Approximate values from a learned model

Q: What does ML-r2SCAN with hybrid band edges give for the interface between a-BeZrO3 and 4H-SiC (remark: a learned potential made the glass; this method failed a lab check)?
A: The CBO (BeZrO3 minus 4H-SiC) is 0.76 eV.